Surrogate-model predictions

ML-predicted r2SCAN+rVV10 run on P63/m Nb3S4(10-10) on P2/c ScTaO4(010) (remark: this method failed a lab check: work of separation) finished: work of separation (WoS) = 1.1 J/m2
ML-predicted r2SCAN+rVV10 run on Nb₃Sn(100) [Pm3̄n] deposited on Pd₃S(001) [Cmcm] finished: work of separation (WoS) = 3.9 J/m2
ML-predicted r2SCAN+rVV10 run on Ti₂GaN(0001) [P6₃/mmc] deposited on Ga₂O₃(011̄2) [R3̄c] (remark: this method failed a lab check: work of separation) finished: work of separation (WoS) = 4.2 J/m2
ML-predicted r2SCAN+rVV10 run on Be(0001)–Ta₂B(101) interface (remark: this method has passed no lab check, and failed one on pairs that react) finished: interfacial cleavage energy = 4 J/m2
ML-predicted r2SCAN+rVV10 run on CoSn₂(100) [I4/mcm] deposited on Ca(110) [Fm3̄m] finished: work of separation (WoS) = 2.2 J/m2
ML-predicted r2SCAN+rVV10 run on Fe(110) on Ta2O5(111) (B-type pentoxide structure) (remark: this method failed a lab check: a work of adhesion's change between two substrates) finished: interfacial cleavage energy = 1.5 J/m2
ML-predicted r2SCAN+rVV10 run on CoPt(101) [P4/mmm] deposited on BaWO₄(101) [I4₁/a] (remark: this method failed a lab check: work of separation) finished: work of separation (WoS) = 0.5 J/m2
ML-predicted r2SCAN+rVV10 run on Pm-3m VTc(110) on I4/mcm Co2B(110) finished: work of separation (WoS) = 5.3 J/m2
ML-predicted r2SCAN+rVV10 run on MgI₂(0001) [P3̄m1] deposited on CaGe₂O₅(101̄) [P1̄] finished: work of separation (WoS) = 0.3 J/m2
ML-predicted r2SCAN+rVV10 run on I41md TaP(001) on Cmc21 K2S3(010) (remark: this method failed a lab check: work of separation) finished: work of separation (WoS) = 3.4 J/m2
ML-predicted r2SCAN+rVV10 run on I4/mmm Pt2Si(101) on Pm-3m PdCu3(111) finished: work of separation (WoS) = 3 J/m2
ML-predicted r2SCAN+rVV10 run on Ce(001)–ε-TaN-structured TaN(112̄0) interface (remark: this method has passed no lab check, and failed one on pairs that react) finished: interfacial cleavage energy = 3 J/m2
ML-predicted r2SCAN+rVV10 run on Cr₂AlC(101̄0) [P6₃/mmc] deposited on ZnSe₂(110) [Pa3̄] (remark: this method failed a lab check: work of separation) finished: work of separation (WoS) = 1.5 J/m2
ML-predicted r2SCAN+rVV10 run on Zn(0001) on RuO2(100) (rutile structure) (remark: this method has passed no lab check, and failed one on pairs that react) finished: interfacial cleavage energy = 1.6 J/m2
ML-predicted r2SCAN+rVV10 run on F-43m ScNiSb(100) on Pm-3m RbCaF3(100) finished: work of separation (WoS) = 1 J/m2
ML-predicted r2SCAN+rVV10 run on Pm-3m NbIr3(100) on P4/nmm BaHCl(101) (remark: this method failed a lab check: work of separation) finished: work of separation (WoS) = 1.5 J/m2
ML-predicted r2SCAN+rVV10 run on Al(100) [Fm3̄m] deposited on HoAs(100) [Fm3̄m] finished: work of separation (WoS) = 1.3 J/m2
ML-predicted r2SCAN+rVV10 run on R-3c Fe2O3(01-12) on I41/amd SrCu2O2(100) finished: work of separation (WoS) = 1.7 J/m2
ML-predicted r2SCAN+rVV10 run on K(110)–KCl(110) interface (remark: this method failed a lab check: a work of adhesion's change between two substrates) finished: interfacial cleavage energy = 0.3 J/m2
ML-predicted r2SCAN+rVV10 run on TmOI(001) [P4/nmm] deposited on CdSe(100) [F4̄3m] finished: work of separation (WoS) = 0.2 J/m2
ML-predicted r2SCAN+rVV10 run on P4/mbm V3B2(100) on I4/mcm CoSn2(101) finished: work of separation (WoS) = 3.2 J/m2
ML-predicted r2SCAN+rVV10 run on Ni₃S₂(101̄1) [R32] deposited on Nb₂Se₉(001) [P1̄] (remark: this method failed a lab check: work of separation) finished: work of separation (WoS) = 0.8 J/m2
ML-predicted r2SCAN+rVV10 run on CoAl(110) [Pm3̄m] deposited on FeNi₃(100) [Pm3̄m] finished: work of separation (WoS) = 4.5 J/m2
ML-predicted r2SCAN+rVV10 run on YbIn(111) [Pm3̄m] deposited on HoMg(100) [Pm3̄m] finished: work of separation (WoS) = 2.2 J/m2
ML-predicted r2SCAN+rVV10 run on Pm-3n Nb3Te(111) on P63mc ZnS(0001)A [4H polytype] (remark: this method failed a lab check: work of separation) finished: work of separation (WoS) = 2.5 J/m2
ML-predicted r2SCAN+rVV10 run on W(110) [Im3̄m] deposited on KTbS₂(0001) [R3̄m] (remark: this method failed a lab check: work of separation) finished: work of separation (WoS) = 0.4 J/m2
ML-predicted r2SCAN+rVV10 run on Sr(111)–S-terminated Ti₂SC(0001) interface (remark: this method has passed no lab check, and failed one on pairs that react) finished: interfacial cleavage energy = 2.4 J/m2
ML-predicted r2SCAN+rVV10 run on NdB₃O₆(101̄) [C2/c] deposited on PbTiO₃(100) [P4mm] finished: work of separation (WoS) = 1.2 J/m2
ML-predicted r2SCAN+rVV10 run on Ni(111)–C49-structured TiSi₂(001) interface (remark: this method has passed no lab check, and failed one on pairs that react) finished: interfacial cleavage energy = 4.3 J/m2
ML-predicted r2SCAN+rVV10 run on Zr₃Al₃C₅(0001) [P6₃/mmc] deposited on Re(101̄1) [P6₃/mmc] finished: work of separation (WoS) = 3.6 J/m2
ML-predicted r2SCAN+rVV10 run on Ta₂N(0001) [P3̄1m] deposited on Pd(110) [Fm3̄m] finished: work of separation (WoS) = 5.5 J/m2
ML-predicted r2SCAN+rVV10 run on FeCo(110) [Pm3̄m] deposited on Bi₂Al₄O₉(010) [Pbam] (remark: this method failed a lab check: work of separation) finished: work of separation (WoS) = 0.6 J/m2